Surrogate-model predictions for possibly hypothetical materials (not calculations):

[an ML model of the study of adsorption in HSE06 (starting from r2SCAN's structures)] cubic InRh2Ti in Fm-3m, (110) facet: adsorption energy E_ads of HCOO calculated with the HSE06 hybrid functional = -2.37 eV
[ML-HSE06] orthorhombic B2O5Sr2 in Fmmm: predicted band gap E_g = 5.62 eV
[ML-r2SCAN] monoclinic Fe2Mg2Mn3 in C2/m: plasma energy = 2.57 eV
[an ML model of a dielectric-dependent hybrid + SOC] β-AlIn0.25Ga0.75O3/β-Al0.5In0.25Y1.25O3 on β-Ga2O3(010) (remark: this method failed a lab check): VBM of β-AlIn0.25Ga0.75O3 relative to β-Al0.5In0.25Y1.25O3 = -0.11 eV
[ML-r2SCAN] rhombohedral CCl3Cs4N in R3m, (01-18) facet: surface energy = 0.16 J m⁻²
[ML-HSE06] Mn2GeO4 in I-42d, interstitial O (remark: further charges may be stable): (+1/0) thermodynamic transition level above the valence band edge = 0.71 eV
[ML-r2SCAN] amorphous SiO2/HfO2 with an oxide layer of 75% V and 25% Y (remark: a learned potential made the glass; this method failed a lab check; the HfO2 is largely crystalline): V_th shift = -0.224 V
[ML-r2SCAN with HSE06 band edges] Li5AlO4 in Pbca, Cr on Li's site (remark: further charges may be stable): (0/-1) thermodynamic transition level above the valence band edge = 5.94 eV